Rough figures, taken from calculations and perturbed at random

We ran approximate HSE06 on the tantalum–indium complex (Ta_Hf–In_Hf) in m-hafnium oxide and found that its binding energy of the complex (isolated defects minus complex) for E_F at midgap is 0.44 eV.